Crystal; Space group; Case; Theory; Remark; Result
gadolinium molybdenum oxide (Gd3MoO7); P212121, no. 19; -; ML-r2SCAN+U; -; rigidity modulus 66 GPa
TaSi3 on amorphous HfO2; -; -; ML-r²SCAN; "a learned potential made the glass; this method failed a lab check"; EWF 3.88 eV
Fe4N(111) (Pm-3m)/AlSb(110) (F-43m) interface; -; -; ML-r2SCAN+rVV10; this method failed a lab check; work of separation per unit area 2.31 J m-2
Mg(0001)–1L Bi2Se3 interface; -; -; ML-r2SCAN+rVV10 with HSE06 band edges; this method failed a lab check; Schottky barrier to the conduction band -0.87 eV
strontium calcium tin sulfide (SrCa2SnS4); P2/m, no. 10; -; ML-r2SCAN+rVV10; without LO-TO splitting; highest Γ-point phonon frequency 273 cm^-1
Hf0.49Ta0.41Mg0.1O2.1 glass; -; -; ML-r2SCAN+rVV10; a learned potential made the glass; tensile modulus 123 GPa
zirconium titanium oxynitride glass (Zr0.62Ti0.38O1.128N0.581); -; -; ML-r2SCAN+rVV10; a learned potential made the glass; density ρ 5.12 g cm⁻³
intermetallic LaAlZnRu; Cmcm, no. 63; diffusion of interstitial La, path: the easiest; ML-r2SCAN on a learned potential's paths; -; barrier height for migration 0.59 eV
interface of SrHfO3 with SrSnO3 on AgSbO3(001); -; -; an ML model of a dielectric-dependent hybrid + SOC; this method failed a lab check; conduction band step from SrHfO3 to SrSnO3 -1.96 eV
crystalline WIr on a-HfO2, with 4.5 O/nm² at the interface; -; -; ML-r²SCAN; a learned potential made the glass; work of separation with slabs frozen at the interface geometry 2.87 J m-2
Si0.61La0.36Ca0.03O1.79 glass; -; -; ML-r2SCAN+rVV10; a learned potential made the glass; tensile modulus 73 GPa
Zr4N5; Fmm2; -; ML-PBEsol + SOC; -; electrical resistivity at 300 K 83 μΩ cm
Cd(0001)–1L SnSe interface; -; -; ML-r2SCAN+rVV10; -; unrelaxed interfacial cleavage energy 0.56 J m-2
amorphous Pr0.6Mg0.4O0.95N0.24 on 4H-SiC; -; -; ML-r2SCAN with hybrid band edges; "a learned potential made the glass; this method failed a lab check; 4f levels left out"; conduction band offset (Pr0.6Mg0.4O0.95N0.24 minus 4H-SiC) -0.33 eV
Pt(100) (Fm-3m) contact to NaH(100) (Fm-3m); -; -; ML-r2SCAN+rVV10 with HSE06 band edges; this method failed a lab check; Schottky barrier to the conduction band 1.09 eV
CdInSbTe; Cc, no. 9; (221) face; ML-r2SCAN+rVV10; -; IP 5.07 eV
NbNi3 on AlP(001); -; -; ML-r2SCAN with HSE06 band edges; this method failed a lab check; Schottky barrier to the conduction band 0.74 eV
Ni2Cu2Zn3Tl; I-42d; (110) surface; ML-RPBE; -; ΔE_H (RPBE) -0.21 eV
Y8Pd2Zn; C2/m; -; ML-r2SCAN, quasi-harmonic to first order; -; αV/3 at 300 K (r2SCAN) 11.2 ×10⁻⁶ K⁻¹
interface of β-Ga1.5Al0.5O3 with β-Al0.25In0.25Ga1.5O3 on β-Ga2O3(010); -; -; an ML model of a dielectric-dependent hybrid + SOC; this method failed a lab check; valence band step from β-Al0.25In0.25Ga1.5O3 to β-Al0.5Ga1.5O3 0.05 eV
barium zirconium sulfide (Ba4ZrS6); R-3c, no. 167; (11-20) face; an ML model of the study of adsorption in HSE06 (starting from r2SCAN's structures); -; CO adsorption energy (HSE06) -0.42 eV
cobalt zinc boride (Co2Zn2B); P4/mbm, no. 127; -; ML-r²SCAN; -; estimated Eg 0.00 eV
SrYbZnPdN; P-3m1, no. 164; -; ML-r²SCAN; -; heat of formation -0.79 eV atom⁻¹
BAs(110) (F-43m) deposited on Bi2Al4O9(010) (Pbam); -; -; ML-r2SCAN+rVV10 with HSE06 band edges; -; valence band step from Bi2Al4O9 to BAs 2.39 eV